Compound	Symmetry	System	Theory	Remark	Formation energy with Fermi level in mid gap [eV]
Ba1 Hf7 Ir1 O16	P1, no. 1	Hf antisite on the Ir site, growth conditions most conducive to defect formation	ML-r2SCAN with HSE06 band edges	further charges may be stable	0.79
Na2BiSbSe4	C2	Sb on Na's site, in the growth that favours it most	ML-r2SCAN with HSE06 band edges	further charges may be stable	0.31
Ba2CaAl2As4	C2/m	O on As's site, in the growth that favours it most	ML-r2SCAN+rVV10 with HSE06 band edges	further charges may be stable	1.12
N2 O5 Zr4	P3_221, no. 154	N vacancy defect, growth conditions most conducive to defect formation	ML-r2SCAN with HSE06 band edges	further charges may be stable	0.32